Estimates, from a fitted model

For each compound: ML-estimated bulk modulus [gigapascals]; ML-estimated highest phonon frequency [cm-1]
Cd$_{2}$P$_{25}$ = 31.8, 530
Ba$_{0.9}$Ce$_{0.1}$ = 9.8, 100
IrCs$_{2}$O$_{3}$ = 38.0, 680
Ba₃BrNaO₂₁V₆ = 49.0, 1000
Pr$_{0.95}$Ce$_{0.05}$Ni$_{3}$B$_{0.35}$ = 130, 460
Co$_{2}$Mg$_{3}$Er$_{4}$ = 55, 240
Pb$_{0.9}$V$_{0.0015}$Mg$_{0.0285}$Sn$_{0.07}$ = 40.7, 120
Mn$_{2.43}$Fe$_{0.47}$Ca$_{0.06}$Sr$_{0.06}$Al$_{1.98}$Si$_{3}$O$_{12}$ = 178, 1000
Sr4Si2O7(OH)2 = 74, 2100
MnCs$_{3}$H$_{5}$ = 11.4, 1100
CoPtAl = 206, 350
Mg0.84Co0.16O = 162, 570
K$_{2}$CeAs$_{2}$O$_{8}$ = 46.3, 900
Ru$_{2}$CeSb$_{2}$ = 95, 250
Hf0.7Ta0.3C = 271, 640
In$_{2}$Sr$_{3}$As$_{4}$ (C2/c) = 46.0, 220
Ca$_{2}$Cu$_{3}$Al$_{2}$O$_{2}$ = 89, 460
Cr3P3WO15 = 98, 1200
K$_{2}$SBr$_{6}$ (Fm$\bar{3}$m) = 16.7, 310
Nb$_{0.3}$Mo$_{0.7}$B$_{2}$ = 282, 860
Ba2Ga2Si2O9 = 84, 1000
ScY$_{4}$I$_{3}$O$_{15}$ = 102, 780
Fe$_{4}$SrCaSb$_{4}$ = 57, 260
BaP$_{0.06}$Ru$_{0.94}$O$_{3}$ = 127, 700
FeH2C2O4 (Pna21) = 24.8, 2900
Re$_{3}$O$_{3}$N$_{2}$ = 308, 790
CaGeS$_{3}$ = 39.7, 440
Si$_{2}$NCl$_{4.7}$Br$_{0.3}$ = 9.9, 1000
Ce$_{0.4}$Nd$_{0.6}$ScO$_{3}$ = 170, 680
Mo$_{3}$Mn$_{3}$ZrBa$_{7}$O$_{21}$ = 131, 790
Ru$_{2}$Bi$_{2}$Al$_{2}$V$_{2}$O$_{15}$ = 76, 950
Mo4Br9N8 = 17.1, 1100